| Formula | Symmetry | Method | Reflectivity (633 nm) [%] |
|---|---|---|---|
| orthorhombic Ca3Ta3Ge2RuAu9 | #65 | ML-r²SCAN | 53.5 |
| YIr2GaB | Cmcm | ML-r²SCAN | 47.8 |
| cubic LiNZn2 | #225 | ML-r²SCAN | 38.9 |
| orthorhombic Sr6RuAl5 | #65 | ML-r²SCAN | 53.7 |
| orthorhombic YPtAl | #63 | ML-r²SCAN | 55.9 |
| tetragonal Mg2Rh9Ir | #123 | ML-r²SCAN | 78.4 |
| tetragonal ZrNiRhGa | #119 | ML-r²SCAN | 54.4 |
| monoclinic Cu2FeSe2O | #12 | ML-r²SCAN | 36.0 |
| orthorhombic Ra2Y2Ge2O | #44 | ML-r²SCAN | 37.6 |
| trigonal Ba2Ir3PdRh8 | #164 | ML-r²SCAN | 68.5 |
| monoclinic YFeIn | #12 | ML-r²SCAN | 52.0 |
| Pr5Ga3 | I4/mcm | ML-r²SCAN | 54.5 |